Predictions of a model fitted to DFT for real and hypothetical materials (not simulated directly)

[ML-r2SCAN meta-GGA] Co₁₂Ni (R3̄), Co/Ni site exchange, charge: 0: site-exchange energy for two neighboring atoms = -0.07 eV
[ML-r2SCAN+rVV10 with HSE06 band edges] HgIn (112̄0) [R3̄m]/Ge₃N₄ (101̄0) [P31c] contact (remark: this method failed a lab check): n-type Schottky barrier = 2.06 eV
[ML-r2SCAN meta-GGA] HfTi2S3 (Amm2): formation enthalpy = -1.63 eV per atom
[ML-r2SCAN meta-GGA] Y₃Ru on a-ZrO₂ (remark: a learned potential made the glass): unrelaxed work of adhesion = 4.08 J/m²
[ML-r2SCAN+rVV10] Al₃In₈Bi₄BSe₂₄ (C2/c): me* = 0.51 m_0
[ML-r2SCAN+rVV10] C₁₅H₁₁NO₂ (P1̄): me* = 6.1 m_0
[ML-r2SCAN meta-GGA] VTaRu (R3m): formation enthalpy = -0.33 eV per atom
[ML-r2SCAN meta-GGA] YNiN₂ (Amm2): bulk modulus B0 = 165 GPa
[ML-r2SCAN meta-GGA] CdSiO₃ (Pnma): G-modulus = 109 GPa
[ML-r2SCAN meta-GGA] (101̄0)-oriented Cu₄InAlO₇ surface (P6₃/mmc): ionization energy = 5.33 eV
[ML-r2SCAN meta-GGA] (011̄5)-oriented Sc₄Sb₃ surface (R3̄m): work function φ = 3.69 eV
[ML-r2SCAN+rVV10] amorphous Si64Na34Hf2 oxynitride with 93% N (remark: a learned potential made the glass): formation energy = -1.20 eV per atom
[ML-r2SCAN meta-GGA] HfMg2Bi3 (Cmcm), (010) surface: work function φ = 4.10 eV
[ML-r2SCAN+rVV10] (310)-oriented ordered ZnSb₀.₅As₁.₅ surface (Cmc2₁): E_surf = 0.67 J/m²
[ML-r2SCAN meta-GGA] (145̄0)-oriented MgCu₆Al₈ surface (R3̄): work function φ = 4.34 eV
[ML-r2SCAN+rVV10] Si₂N₂O (100) [Cmc2₁] grown on BaTiO₃ (010) [Amm2] (remark: this method failed a lab check): work per unit area to separate the interface into two free surfaces = 3.09 J/m²
[ML-r2SCAN meta-GGA] amorphous Sr45Si32Ta23 oxynitride with 23% N (remark: a learned potential made the glass): predicted band gap (tail states included) = 3.12 eV
[ML-r2SCAN meta-GGA] Sc₇V₈MoO₃₂ (C2): predicted electronic band gap = 0.45 eV
[ML-r2SCAN+rVV10] amorphous Hf62Ba38 oxide (remark: a learned potential made the glass): elastic modulus (E) = 79 GPa
[ML-r2SCAN, quasi-harmonic to first order] Rb₇Sr₈Mg₉ (R3̄m): r2SCAN-calculated average linear thermal expansivity at room temperature = 26.3 ppm/°C
[ML-r2SCAN meta-GGA] CaYPuO₆ (P3̄1c): me* = 19.9 m_0
[ML-r2SCAN meta-GGA] NH₄Cl (P4/nmm): low-frequency dielectric constant = 6.38
[ML-r2SCAN+rVV10] BiOI monolayer in contact with ZrSiTe: rigid work of separation = 0.22 J/m²
[ML-r2SCAN meta-GGA] ThPt₃Be (P1̄): G-modulus = 47.1 GPa